Estimates, from a fitted model

# ML-estimated low-frequency dielectric constant; ML-estimated bulk modulus [GPa]
CsNbS3 (Amm2): 21 22.2
Zn0.95Cd0.05O: 9 138
AgLaMoWO8: 14 85
Bi6WS12: 79 37.3
Sr2Fe(OH)6: 13 53
YPtO3: 13 200
K2Lu2Mn5O12: 17 131
HoNbGeO6: 19 175
CuDy2O4: 16 149
KBaF3: 8 40.1
CuPH4Se5.115O0.385: 7.7 19.6
Zn4Ta2O9: 14 152
B5Sb3O12: 7.6 35.5
Sr3Nb2ZnO9: 46 146
Te0.95Mo0.05O3: 15 96
Co2O3: 13 236
LaNdO3: 29 132
InAs0.9P0.1O4: 9 83
ScFeNiO4: 15 176
BaLi6Sn4Ge3S18: 10 29.3
CsHg2I5: 12 11.0
Eu2MgSnO6: 17 160
Na3PO4: 6.7 55
SrZr(PO4)2: 10 67